According to ML-r²SCAN+rVV10, MgZn4S5 (P3m1) has a lattice contribution to the thermal conductivity at room temperature (directional average, single isotope per element, r2SCAN + BTE) of 20.4 W/m-K. At the ML-r²SCAN+U level, buetschliite-type K2Mn(SeO3)2 (absolute temperature 300 K) shows a lattice contribution to thermal conductivity in the isotopically pure limit of 1.48 W/m-K. According to ML-DFT (r2SCAN), strontium zinc silicate (Sr2ZnSi2O7) (P-421m) (absolute temperature 300 K) has a lattice contribution to thermal conductivity in the isotopically pure limit of 2.51 W/m-K. At the ML-DFT (r2SCAN) level, Sr3In6Sb2Se6S15 (I-43m) (temperature: 300) shows a lattice contribution to the thermal conductivity at room temperature (directional average, single isotope per element, r2SCAN + BTE) of 0.46 W/m-K. At the ML-DFT (r2SCAN) level, La3BiSe3 (P213) (absolute temperature 300 K) shows a lattice contribution to thermal conductivity in the isotopically pure limit of 1.37 W/m-K. At the ML-r²SCAN+rVV10 level, CsAuSnTe3 (C2/m) shows a lattice contribution to the thermal conductivity at room temperature (directional average, single isotope per element, r2SCAN + BTE) of 0.33 W/m-K. At the ML-r²SCAN+rVV10 level, TbOI (P4/nmm) (absolute temperature 300 K) shows a lattice contribution to thermal conductivity in the isotopically pure limit of 5.9 W/m-K. According to ML-r²SCAN+rVV10, Mg2SnPBr3 (P21/m) (absolute temperature 300 K) has a lattice contribution to thermal conductivity in the isotopically pure limit of 1.57 W/m-K. According to ML-r²SCAN+U, CoFeO(AsO4) (Pnma) (at 300 K) has a lattice contribution to thermal conductivity in the isotopically pure limit of 3.9 W/m-K. At the ML-r²SCAN+rVV10 level, Tl2PbGeS4 (C2/c) (absolute temperature 300 K) shows a lattice contribution to thermal conductivity in the isotopically pure limit of 0.46 W/m-K. According to ML-r²SCAN+rVV10, Mg4Te3Se (P-4m2) (absolute temperature 300 K) has a lattice contribution to thermal conductivity in the isotopically pure limit of 11.0 W/m-K. At the ML-DFT (r2SCAN) level, ZrSn15S32 (R-3m) (temperature: 300) shows a lattice contribution to the thermal conductivity at room temperature (directional average, single isotope per element, r2SCAN + BTE) of 5.7 W/m-K. At the ML-DFT (r2SCAN) level, Ca2Pr3Lu2ReO12 (C2/m) (at 300 K) shows a lattice contribution to thermal conductivity in the isotopically pure limit of 2.54 W/m-K. At the ML-r²SCAN+rVV10 level, Y2Te2S (Ibam) (absolute temperature 300 K) shows a lattice contribution to thermal conductivity in the isotopically pure limit of 1.70 W/m-K. According to ML-DFT (r2SCAN), PmGeBO5 (P31) has a lattice contribution to the thermal conductivity at room temperature (directional average, single isotope per element, r2SCAN + BTE) of 3.5 W/m-K. At the ML-r²SCAN+U level, MgMnNb(PO4)2F2 (P-1) (absolute temperature 300 K) shows a lattice contribution to thermal conductivity in the isotopically pure limit of 3.5 W/m-K.